Formula  Symmetry  Theory  Largest squared thickness coupling factor [%]
BaSrCu2F8  I-4  ML-r²SCAN  0.38
zirconium tungstate  #31  ML-r²SCAN  3.54
CoZr$_{4}$O$_{9}$  #1  ML-r2SCAN and PBEsol+U  0.74
LaHfCoW$_{2}$O$_{11}$  #198  ML-r²SCAN  0.31